# Neural-network predictions

Within ML-r2SCAN, W4Sc2Ge3C3 (C2/c) is found to have an unscreened plasma frequency of 3.29 eV.
Within ML-r2SCAN with HSE06 band edges, ScCo on AlN(0001) (remark: this method failed a lab check) is found to have a barrier height ΦBn of 2.58 eV.
Within ML-r2SCAN+rVV10, C6H7NO6S2 (P-1) is found to have an incompressibility of 16.3 GPa.
KAgMnAs₂O₆ (P2₁, No. 4) was studied in ML-r2SCANh, where its estimated electronic band gap equals 3.31 eV.
Within ML-r2SCAN, amorphous Mg₀.₃₄Ta₀.₃Sn₀.₂₅W₀.₁₁O₁.₉₂ (remark: a learned potential made the glass) is found to have a static relative permittivity of 14.6.
Within ML-r2SCAN, the AgIn–hafnium oxide interface (remark: a learned potential made the glass) is found to have a W_sep (unrelaxed) of 0.47 J m⁻².
Within ML-r2SCAN, PdSi₂ (Fm3̄m, No. 225) is found to have an average linear thermal expansion coefficient at 300 K of 11.2 ppm/K.
Within ML-r2SCAN, amorphous B₁₇Ta₁₅Zr₆₈ (remark: a learned potential made the glass) is found to have a density of 7.71 g/cm³.
KH₄C₄N₃O₅ (P2₁, No. 4) was studied in ML-r2SCAN, where its isotropic average of the lattice thermal conductivity tensor at 300 K without isotopic disorder (phonon Boltzmann equation, r2SCAN meta-GGA) equals 0.95 W m⁻¹ K⁻¹.
Fluorine on the oxygen site in LaSb₅O₁₂ (R3̄m, No. 166) (in the growth that favours it most) was studied in ML-r2SCAN with HSE06 band edges (remark: further charges may be stable), where its formation energy with the Fermi level at midgap equals 0.57 eV.
amorphous Ti₀.₇₂Ga₀.₂₃Sc₀.₀₅O₁.₈₆ was studied in ML-r2SCAN+rVV10 (remark: a learned potential made the glass), where its density equals 4.17 g/cm³.
Within ML-r2SCAN+D3, amorphous As₂₇Ga₁₆Ge₁₈Se₃₉ (remark: a learned potential made the glass) is found to have an energy of formation (E_form) of -0.21 eV/atom.
SrInSi (C2/m, No. 12) was studied in ML-r2SCAN, where its room-temperature resistivity equals 50 μΩ·cm.
Within ML-GW (G0W0@r2SCAN), Mg₂SSe (C2, No. 5) is found to have an estimated electronic band gap of 4.87 eV.
Hf₅S₇ (C2/m, No. 12) was studied in ML-r2SCAN, where its shear modulus of elasticity equals 53 GPa.
Within ML-r2SCAN with hybrid band edges, a TbN₀.₁₄O₁.₂₉/In₂AsP stack (remark: a learned potential made the glass; this method failed a lab check; 4f levels left out) is found to have a conduction band discontinuity (Tb₁O₁.₂₉N₀.₁₄ relative to In₂AsP) of 2.45 eV.
Within ML-r2SCAN, the Cu₃Mo–zirconia interface (remark: a learned potential made the glass) is found to have a W_sep (unrelaxed) of 1.38 J m⁻².
Within ML-r2SCAN+rVV10, CeTeS (Pnma) is found to have a shear modulus of elasticity of 36.1 GPa.
amorphous Te₀.₇₉Nb₀.₁₄Bi₀.₀₇O₂.₀₃₅ was studied in ML-r2SCAN+rVV10 (remark: a learned potential made the glass), where its density equals 5.67 g/cm³.
The (001) surface plane of Y₆ThSi₄Se₃ (P1̄, No. 2) was studied in ML-r2SCAN, where its work function equals 3.54 eV.
Sr9Y2O12 (P-3m1) was studied in ML-r2SCAN+rVV10, where its estimated electronic band gap equals 3.89 eV.
CsTi(HF2)F4 (P-1) was studied in ML-r2SCAN, where its shear modulus of elasticity equals 7.0 GPa.
the crystalline Pd₃Mo–silica interface was studied in ML-r2SCAN (remark: a learned potential made the glass; this method failed a lab check), where its WF_eff equals 4.66 eV.
Within ML-r2SCAN+rVV10, Na2Ca2Te3P3Pt2 (C2/m) is found to have a formation energy per atom of -0.93 eV/atom.
amorphous Ge₃₉Sb₄₂Sn₁₉ was studied in ML-r2SCAN+rVV10 (remark: a learned potential made the glass), where its density equals 6.02 g/cm³.
Within ML-r2SCAN, V₂CoGa (Imm2, No. 44) (remark: without LO-TO splitting) is found to have a top zone-centre optical mode of 290 cm^-1.
Within ML-HSE06, a silver-on-phosphorus antisite defect in Ag₃PSe₄ (P4̄3n, No. 218) (remark: further charges may be stable) is found to have an acceptor ionization energy (0/-) of 0.42 eV.
GeSi₂Te₄SeS (I2₁2₁2₁, No. 24) was studied in ML-r2SCAN+rVV10, where its effective mass of holes equals 0.89 m_e.
a film of orthorhombic LaAsTe(101) on tetragonal Mg₂NF(001) was studied in ML-r2SCAN+rVV10 with HSE06 band edges, where its valence band discontinuity ΔEv (positive if higher in LaAsTe) equals 1.53 eV.
a film of sodium(110) on lithium fluoride (110) was studied in ML-r2SCAN+rVV10 (remark: this method failed a lab check), where its reversible work per unit area to separate the interface into two free surfaces equals 0.31 J m⁻².
Within ML-r2SCAN with HSE06's shift, amorphous La₀.₅₅Pb₀.₂₆Hf₀.₁₉O₁.₄₆₅ (remark: a learned potential made the glass; this method failed a lab check) is found to have an estimated Tauc gap energy ET of 3.24 eV.
La₆OSe₃S₂ (C2/m, No. 12) was studied in ML-r2SCAN+rVV10, where its unscreened plasma frequency equals 2.79 eV.